Machine-learning estimates, not calculations

| Crystal | Functional | Remark | Result |
|---|---|---|---|
| tetragonal FePt(101) grown on cubic TlBr(100) | ML-estimated r2SCAN+rVV10 | this method failed a lab check: work of separation | interface separation energy 0.49 J/m2 |
| hexagonal V2AlC(10-10) grown on hexagonal WSe2(0001) | ML-estimated r2SCAN+rVV10 | this method failed a lab check: work of separation | interface separation energy 0.5 J/m2 |
| cubic Pt(110) grown on cubic FeNi3(110) | ML-estimated r2SCAN+rVV10 | - | interface separation energy 4.68 J/m2 |
| tetragonal ZrO2(101) grown on trigonal CaCd2P2(0001) | ML-estimated r2SCAN+rVV10 | - | interface separation energy 0.73 J/m2 |
| Fddd TiSi2(111) on Pnma TiB(001) | ML-estimated r2SCAN+rVV10 | - | interface separation energy 3.42 J/m2 |
| Ru(0001) coating on HfSi2(101) | ML-estimated r2SCAN+rVV10 | this method has passed no lab check, and failed one on pairs that react | work of interfacial separation per unit area 4.31 J/m2 |
| Pt(111) on W-ended WC(0001) (tungsten carbide structure) | ML-estimated r2SCAN+rVV10 | this method has passed no lab check, and failed one on pairs that react | work of interfacial separation per unit area 5.69 J/m2 |
| rhombohedral Y2C(0001) grown on cubic La(111) | ML-estimated r2SCAN+rVV10 | - | interface separation energy 1.76 J/m2 |
| Fd-3m YNi2(110) on Pm-3m TiRu(110) | ML-estimated r2SCAN+rVV10 | - | interface separation energy 4.15 J/m2 |
| orthorhombic Nb3B4(001) grown on cubic ZnS(110) | ML-estimated r2SCAN+rVV10 | this method failed a lab check: work of separation | interface separation energy 2.25 J/m2 |
| orthorhombic Ti3B4(001) grown on trigonal La2O3(0001) | ML-estimated r2SCAN+rVV10 | this method failed a lab check: work of separation | interface separation energy 1.87 J/m2 |
| orthorhombic FeAs2(001) grown on tetragonal TbVO4(110) | ML-estimated r2SCAN+rVV10 | - | interface separation energy 1.01 J/m2 |
| monoclinic PbTi3O7(001) grown on hexagonal ZnS(0001)B | ML-estimated r2SCAN+rVV10 | - | interface separation energy 0.67 J/m2 |
| Pm-3m PrCd(100) on Fm-3m Ag(111) | ML-estimated r2SCAN+rVV10 | - | interface separation energy 1.93 J/m2 |
| rhombohedral GaGeTe(0001) grown on cubic KI(110) | ML-estimated r2SCAN+rVV10 | - | interface separation energy 0.17 J/m2 |
| P6/mmm MgB2(10-11) on Pm-3m MgAu(100) | ML-estimated r2SCAN+rVV10 | - | interface separation energy 2.11 J/m2 |